Properties predicted by machine learning for materials that may not exist (not calculations).

BaLa2S4 (space group I-42d) | ML-r2SCAN+rVV10 | rigidity modulus 35.6 GPa
In6Sb4S3 (space group Imm2) | ML-HSE | estimated energy band gap 0.52 eV
amorphous Si87La8Ta5 oxynitride with 5% N | ML-r²SCAN (remark: a learned potential made the glass) | estimated band gap (tail states included) 3.72 eV
Sr2PaP3 (space group C2/c), missing P atom (v_{P}) | ML-r2SCAN+rVV10 with HSE06 band edges (remark: further charges may be stable) | (−1/0) thermodynamic transition level above the valence band edge 1.52 eV